Estimates, from a fitted model

For each compound: ML-estimated band gap [electron volts]; ML-estimated bulk modulus [gigapascals]; ML-estimated melting point [K]
Mg4Sb3 0.73 38 1200
Se$_8$O 1.94 15 450
Pnma PdErCuS3 1.30 75 1300
Sb0.24Al0.74Ga0.26As0.76 1.67 70 1500
Sr$_2$CdS$_{0.15}$Se$_{0.85}$O$_6$ 3.98 110 1600
Eu$_{0.9}$La$_{0.1}$As$_2$BiO$_8$ 3.20 100 1400
Cs0.08Rb0.92Br 6.92 14 920
K$_9$LaPt$_3$Cl$_{24}$ 2.07 15 750